compound  functional  interface energy [J/m²]
Y2C on ZnTe(001)  ML-r²SCAN  -1.06
Si(001) with a HfW2 overlayer, with B segregated at the interface  ML-r²SCAN  0.41
O-terminated diamond(111) with a NbNi3 overlayer  ML-r²SCAN  -3.39
ScNiGa2 on CdSe(0001)  ML-r²SCAN  -0.38
ScSn2 on Si(001), with segregated P  ML-r²SCAN  0.44
PdSn4 on β-Ga2O3(001)  ML-r²SCAN  1.13
ScB2 on AlGaN2(000-1)  ML-r²SCAN  -0.46
GaAs(001) with a TaS2 overlayer  ML-r²SCAN  0.44
GaN(10-10) with a Ta2Ni overlayer  ML-r²SCAN  1.17
Si(001) with a Sc5Si3 overlayer, with H segregated at the interface  ML-r²SCAN  0.71
Ti3SiC2 on β-Ga2O3(001)  ML-r²SCAN  -2.74
ZnTe(110) with an YIr overlayer  ML-r²SCAN  -0.29
Sc5Pb3 on SiGe(110)  ML-r²SCAN  -0.36
CaSi on 3C-SiC(110)  ML-r²SCAN  1.97
NbRh3 on diamond(001)  ML-r²SCAN  4.25
InGaP2(001) with a Co overlayer  ML-r²SCAN  1.16